Calculated results with some random noise added

At the approximate r2SCAN level, the interstitial K atom carrying total charge +1 in SiC [F-43m] (3C, unpaired electrons: 2) (remark: If the spin changes on the way, to 0 unpaired electrons, the barrier in r2SCAN could be as low as 1.42 eV; If the spin changes on the way, to 0 unpaired electrons, the barrier in HSE06 could be as low as 1.24 eV) shows a migration energy (in all three dimensions) of 1.7 eV. According to approximate HSE06, a vacancy of O next to interstitial H in α-Al2O3 has a binding energy (positive if they attract) (v_O(+2) + H_i(+1) → v_O–H_i(+3)) of -0.17 eV. At the approximate HSE06 level, one Y atom in place of a host Al atom adjacent to a vacancy on the N sublattice in wurtzite AlN (remark: at or just beyond a band edge in HSE06) shows a location of ε(-2/-3) above the valence band edge of 6.2 eV. According to approximate HSE06, the Y-on-Ca substitution as a nearest neighbour of O on the F sublattice in CaF2 [Fm-3m] (remark: the host may rearrange around O_F–Y_Ca(+2); the host may rearrange around O_F(+2)) has a Fermi-level-dependent binding energy at the host's own trapped hole's level of -0.9 eV. At the approximate HSE06 level, the N-on-As substitution adjacent to the As vacancy in zinc-blende GaAs (remark: N_As–v_As can rearrange into a lower defect; v_As can rearrange into a lower defect) shows a binding energy (positive if they attract) (N_As(0) + v_As(-1) → N_As–v_As(-1)) of 0.4 eV. At the approximate HSE06 level, the first-neighbour pair formed by a single Cd atom replacing Ga and a single Ga vacancy in wurtzite GaN [P63mc] (remark: Cd_Ga–v_Ga(0) can rearrange into a lower defect; the host may rearrange around Cd_Ga–v_Ga(0); Cd_Ga–v_Ga can rearrange into a lower defect) shows a transition level for 0/-2 relative to the VBM of 1.81 eV. At the approximate HSE06 level, Cd at a site normally held by Ga as a nearest neighbour of S occupying one P site in zinc-blende GaP shows a binding energy for Cd_Ga(-1) + S_P(+1) → Cd_Ga–S_P(0) of 0.75 eV. At the approximate HSE06 level, Al on Hf's site next to Y on Hf's site in polar orthorhombic HfO2 shows a binding energy for all-neutral constituents of 1.61 eV. At the approximate HSE06 level, the Mg-on-Zn substitution paired with a single W atom replacing In at nearest-neighbour distance in crystalline InGaZnO4, with Ga and Zn ordered in rows (remark: Mg_Zn–W_In(+3) may not be converged; W_In(+3) may not be converged) shows an equilibrium binding energy at the valence band's top of -0.28 eV. According to approximate r2SCAN, the Cl_S–V_S complex carrying total charge +1 in WS2 (bulk 2H) (remark: At the highest saddle the closed shell isn't the lowest electronic state) has a migration enthalpy (at least along [1 0 0]) of 3.43 eV. According to approximate HSE06, diffusing Sn interstitials [+2] in GeO2 (rutile) (remark: r2SCAN's barrier changed by -0.31 eV from the smaller supercell to the larger, so it may not be converged in the cell's size; In r2SCAN, at the highest saddle, a mostly filled level lies 0.25 eV above the host's conduction edge, so with that method's gap the defect may not hold this charge there) has a migration barrier (within the (0 0 1) plane) of 3.27 eV. At the approximate HSE06 level, a complex of substitutional Al on the Zn sublattice and a Cl_S substitution in zinc-blende ZnS (remark: the host may rearrange around Al_Zn–Cl_S(0)) shows a neutral complex dissociation energy of 0.4 eV. At the approximate r2SCAN level, Ta_int, q = +2 in Sc2O3 [Ia-3] (bixbyite, unpaired electrons: 3) (remark: If the spin changes on the way, to 1 unpaired electrons, the barrier in r2SCAN could be as low as 2.02 eV; If the spin changes on the way, to 1 unpaired electrons, the barrier in HSE06 could be as low as 2.12 eV) shows an activation energy for migration (in all three dimensions) of 2.28 eV. At the approximate HSE06 level, a vacancy on the Hf sublattice as a nearest neighbour of Si substituting for Hf in Hf0.5Zr0.5O2 in hafnia's polar orthorhombic form, with Hf and Zr in alternate (001) planes (remark: the host may rearrange around Si_Hf–v_Hf(-1); Si_Hf–v_Hf(-4) may not be converged) shows a (-1/-4) level measured from the valence band maximum of 2.03 eV. According to approximate r2SCAN, interstitial germanium diffusion in WSe2 [P63/mmc] (bulk 2H, charge +2) (remark: r2SCAN's barrier changed by -0.14 eV from the smaller supercell to the larger, so it may not be converged in the cell's size) has a rate-limiting migration barrier (within the (0 0 1) plane) of 1.06 eV. At the approximate HSE06 level, the Sb_Ge-F_i pair in diamond-cubic Ge shows a binding energy with pair and constituents neutral of 0.87 eV.